Surrogate-model predictions

{"compound": "Be(0001) on MgWO4(010) (wolframite structure)", "method": "ML-r2SCAN+rVV10", "remark": "this method failed a lab check: a work of adhesion's change between two substrates", "work of separation [J/m²]": 0.52}
{"compound": "zinc fluoride (101) [P4_2/mnm]/barium zincate (10-10) [P3_121]", "method": "ML-r2SCAN+rVV10", "work of separation [J/m²]": 1.28}